# Output of a DFT surrogate for known or invented materials (not first-principles results)

With ML-r²SCAN, quasi-harmonic to first order, we obtain for Sm<sub>4</sub>AlGe<sub>2</sub>AsO<sub>14</sub> in P2<sub>1</sub>2<sub>1</sub>2<sub>1</sub> a direction-averaged linear expansion coefficient α<sub>L</sub>(300 K) computed with the r2SCAN functional of 6 10⁻⁶/K. With ML-DFT (r2SCAN), we obtain for Mn<sub>2</sub>PdAu in Pmmm an α<sub>V</sub>/3 at room temperature of 14 10⁻⁶/K. With ML-DFT (r2SCAN), we obtain for hafnium monosilicide in Pnma an α<sub>V</sub>/3 at room temperature of 7 10⁻⁶/K. Calculations on Sc4Si33AgRh2 in P1 with ML-r²SCAN, quasi-harmonic to first order yield a direction-averaged linear expansion coefficient α<sub>L</sub>(300 K) computed with the r2SCAN functional of 7 10⁻⁶/K. Calculations on scandium monogermanide in P-3c1 with ML-DFT (r2SCAN) yield an α<sub>V</sub>/3 at room temperature of 11 10⁻⁶/K. Calculations on ErAl9B8C2 in P-4m2 with ML-r²SCAN, quasi-harmonic to first order yield a direction-averaged linear expansion coefficient α<sub>L</sub>(300 K) computed with the r2SCAN functional of 7 10⁻⁶/K. Calculations on BaCe<sub>2</sub>Si<sub>2</sub>S<sub>8</sub> in P-1 with ML-r²SCAN+rVV10, quasi-harmonic to first order yield a direction-averaged linear expansion coefficient α<sub>L</sub>(300 K) computed with the r2SCAN functional of 12 10⁻⁶/K. Calculations on Ba<sub>3</sub>BeS<sub>4</sub> in I-42m with ML-r²SCAN, quasi-harmonic to first order yield a direction-averaged linear expansion coefficient α<sub>L</sub>(300 K) computed with the r2SCAN functional of 14 10⁻⁶/K. With ML-r²SCAN, quasi-harmonic to first order, we obtain for AlNbO<sub>3</sub> in Pmn2<sub>1</sub> a direction-averaged linear expansion coefficient α<sub>L</sub>(300 K) computed with the r2SCAN functional of 2 10⁻⁶/K. Calculations on C16H18O2 in C2/c with ML-r²SCAN, quasi-harmonic to first order yield a direction-averaged linear expansion coefficient α<sub>L</sub>(300 K) computed with the r2SCAN functional of 23 10⁻⁶/K. With ML-r²SCAN, quasi-harmonic to first order, we obtain for iron disulfide in P4<sub>2</sub>/mnm a direction-averaged linear expansion coefficient α<sub>L</sub>(300 K) computed with the r2SCAN functional of 7 10⁻⁶/K. With ML-r²SCAN+rVV10, quasi-harmonic to first order, we obtain for CaZrAs in P4/nmm a direction-averaged linear expansion coefficient α<sub>L</sub>(300 K) computed with the r2SCAN functional of 11 10⁻⁶/K.